Estimates for ideal, clean interfaces

a Co<sub>2</sub>MnGa (110)/PdGa (110) junction was studied in surrogate r²SCAN+rVV10, where its work of separation W<sub>sep</sub> equals 3.26 J m-2. Within surrogate r²SCAN+rVV10, a Cu<sub>6</sub>Sn<sub>5</sub> (001)/Cu (111) junction is found to have a work of separation W<sub>sep</sub> of 2.41 J m-2. Within surrogate r²SCAN+rVV10, a PtAl (111)/SrF<sub>2</sub> (111) junction (remark: this method failed a lab check: work of separation) is found to have a work of separation W<sub>sep</sub> of 0.8 J m-2. Within surrogate r²SCAN+rVV10, Y(0001) on CaWO4(112) (scheelite structure) (remark: this method failed a lab check: a work of adhesion's change between two substrates) is found to have a work of separation W<sub>sep</sub> of 1.77 J m-2. Fm-3m Co2FeAl(110) on I41md TaP(001) was studied in surrogate r²SCAN+rVV10, where its work of separation W<sub>sep</sub> equals 4.71 J m-2. Within surrogate r²SCAN+rVV10, a BaBiO<sub>3</sub> (111)/InP (100) junction is found to have a work of separation W<sub>sep</sub> of 1.8 J m-2. a cubic C (100)/Ba<sub>2</sub>TiO<sub>4</sub> (10-1) junction was studied in surrogate r²SCAN+rVV10, where its work of separation W<sub>sep</sub> equals 2.34 J m-2. Within surrogate r²SCAN+rVV10, an Ir<sub>3</sub>Ge<sub>7</sub> (100)/SrTiO<sub>3</sub> (100) junction (remark: this method failed a lab check: work of separation) is found to have a work of separation W<sub>sep</sub> of 0.98 J m-2. Within surrogate r²SCAN+rVV10, P63/mmc Nb4AlC3(0001) on C2/m Nb2Se(001) is found to have a work of separation W<sub>sep</sub> of 2.55 J m-2. Within surrogate r²SCAN+rVV10, a Co<sub>2</sub>Si (100)/Zr<sub>3</sub>GeO<sub>8</sub> (001) junction (remark: this method failed a lab check: work of separation) is found to have a work of separation W<sub>sep</sub> of 2.02 J m-2. Within surrogate r²SCAN+rVV10, a RuS<sub>2</sub> (100)/ZnAl<sub>2</sub>Se<sub>4</sub> (001) junction is found to have a work of separation W<sub>sep</sub> of 1.03 J m-2. a Pt<sub>2</sub>Si (101)/TbHg (100) junction was studied in surrogate r²SCAN+rVV10, where its work of separation W<sub>sep</sub> equals 3.55 J m-2.